Estimates for ideal, clean interfaces

crystal, functional, remark, interfacial work of separation [J/m^2]
InP(111)B (F-43m)/RbHoSe2(0001) (R-3m) interface, surrogate r2SCAN+rVV10, -, 0.5
Cmcm ZrSi2(021) on P4/mmm PdHg(110), surrogate r2SCAN+rVV10, -, 2.3
Mo3Ge(100) (Pm-3n)/CdAs2O6(10-10) (P-31m) interface, surrogate r2SCAN+rVV10, this method failed a lab check: work of separation, 3.7
Pd13Te3(100) (Fd-3m)/SiC(110) (F-43m) interface, surrogate r2SCAN+rVV10, this method failed a lab check: work of separation, 3